compound & symmetry & theory & remark & result \\
\hline
amorphous As$_{0.55}$Te$_{0.45}$ & - & ML-r²SCAN+rVV10 & a learned potential made the glass & mass density (ρ) 5.30 g/cm3 \\
Zr$_2$Rh$_3$Ta$_2$Cs$_4$As$_7$ & Pmm2 & ML-r²SCAN+rVV10 & - & formation energy -0.78 eV per atom \\